Estimated by a model fitted to DFT

* face-centered cubic Al(111)/orthorhombic BaPdS₂(110): ML-r2SCAN+rVV10 (remark: this method failed a lab check: work of separation) interfacial work of separation 0.7 J/m²